Machine-learning estimates, not calculations

P4/mmm TiAl(110)/Fm-3m Ir2P(111) interface by ML-predicted r²SCAN+rVV10 => work of separation W_sep 4.17 J m-2
I4/mmm Hf3Te2(001)/Pnma Sb2S3(100) interface by ML-predicted r²SCAN+rVV10 (remark: this method failed a lab check: work of separation) => work of separation W_sep 0.27 J m-2